# Approximate values from a learned model for known or invented materials (not calculations)

* hafnium oxide (110) (Fm-3m) covered by tantalum carbide (100) (Fm-3m): ML-r²SCAN+rVV10 (remark: this method failed a lab check) W_sep 1.65 J/m2
* NbCuGa (Amm2): ML-PBEsol + spin-orbit coupling bulk resistivity at room temperature 50 micro-ohm cm
* amorphous Sb35Ga11Se36Te18: an ML model of a learned potential ρ 5.43 g/cc
* tungsten digermanide/3C-SiC(110) stack: ML-r²SCAN with HSE06 band edges (remark: this method failed a lab check) n-type SBH 0.54 eV